# Neural-network predictions for real and hypothetical materials (not calculations)

At the ML-r2SCAN level, SrNiPdCu (R3m) shows an elastic constant (C12) of 72 GPa.